Estimated by a model fitted to DFT

Ag on Zn's site next to Sc on Zn's site in wurtzite ZnO (P63mc) was studied in ML-predicted HSE06, where its E_b (Fermi level at the conduction band minimum, energy released on pairing) equals 0.58 eV.
Within ML-estimated r2SCAN, diffusion of Al-site As via Al vacancies in wurtzite aluminium nitride (charge state -1) is found to have a migration barrier of 2.91 eV.
The Cd(Hf)–O(i) complex in hafnium dioxide (No. 29) was studied in estimated HSE06, where its E_b (Cd(Hf)²⁻ + O(i)²⁻ ⇌ (Cd(Hf)-O(i))⁴⁻, energy released on pairing) equals -0.16 eV.
Within surrogate HSE06, interstitial As (As(i)) diffusion in 4H-carborundum (charge state +1) is found to have a migration barrier of 2.37 eV.
Ge on Zr's site next to interstitial Cl in monoclinic ZrO2 (P21/c) was studied in ML-HSE06, where its E_b (Fermi level in the middle of the gap, energy released on pairing) equals 0.75 eV.
Within ML-estimated HSE06, the Y(Ga)–Ga(i) complex in monoclinic gallia (remark: shallow levels aren't counted) is found to have a (3+/1+) charge transition level above the VBM of 3.61 eV.
Within ML-estimated HSE06, C on O's site next to Y on Si's site in alpha-quartz SiO2 (P3221) is found to have an E_b (C(O)⁰ + Y(Si)⁰ ⇌ (C(O)-Y(Si))⁰, energy released on pairing) of 2.79 eV.
Ca on In's site next to a vacancy of In in bixbyite In2O3 (Ia-3) was studied in estimated HSE06, where its E_b (Ca(In)¹⁻ + v(In)¹⁺ ⇌ (Ca(In)-v(In))⁰, energy released on pairing) equals 1.2 eV.
Within ML-predicted HSE06, the Au(Ge)–P(Ge) complex in zincblende Si0.5Ge0.5 (No. 216) (ordered arrangement of the alloy atoms) is found to have an E_b (Au(Ge)¹⁻ + P(Ge)¹⁺ ⇌ (Au(Ge)-P(Ge))⁰, energy released on pairing) of 0.55 eV.
Within surrogate HSE06, the Na(Sn)–H(i) complex in rutile stannic oxide is found to have an E_b (Na(Sn)¹⁺ + H(i)¹⁺ ⇌ (Na(Sn)-H(i))²⁺, energy released on pairing) of 0.61 eV.
Within ML-predicted HSE06, the Sn(Y)–N(i) complex in cubic yttrium(III) oxide (No. 206) (remark: shallow levels aren't counted) is found to have a (2−/3−) charge transition level above the VBM of 4.66 eV.
The F(Si)–Ge(Si) complex in diamond cubic elemental silicon was studied in surrogate HSE06 (remark: shallow levels aren't counted), where its (0/1−) charge transition level above the VBM equals 0.97 eV.
The As(N)–As(N) complex in beta-trisilicon tetranitride was studied in ML-predicted HSE06, where its E_b (As(N)¹⁻ + As(N)⁰ ⇌ (As(N)-As(N))¹⁻, energy released on pairing) equals 0.44 eV.
Within ML-HSE06, the Be(Al)–Si(Al) complex in alpha-aluminium oxide (remark: shallow levels aren't counted) is found to have a (2+/1+) charge transition level above the VBM of 0.5 eV.
Li on Ga's site next to interstitial Ga in wurtzite GaN (P63mc) was studied in ML-estimated HSE06, where its E_b (Li(Ga)²⁻ + Ga(i)³⁺ ⇌ (Li(Ga)-Ga(i))¹⁺, energy released on pairing) equals 5.58 eV.